Machine-learning estimates for possibly hypothetical materials:

Q: What does ML-r2SCAN+rVV10 give for ZnSnN2 (space group P-4m2) (temperature: 300)?
A: The mean κ_lat at 300 K with no phonon–isotope scattering (r2SCAN phonon BTE) is 78 W/(m·K).

Task: estimate the ML-r2SCAN+rVV10 result for U5Cu3Cl12 (space group R-3c).
Answer: hole effective mass 14.3 m_e

Q: What does ML-r2SCAN+rVV10 give for B-Se-N glass (15 at.% Se and 12 at.% N, balance B, density 3.011 g/cm³) (remark: a learned potential made the glass)?
A: The ΔEf is 0.02 eV per atom.

Task: estimate the ML-DFT (r2SCAN) result for TiMn2GaC2 (space group P63/mmc).
Answer: B0 172 GPa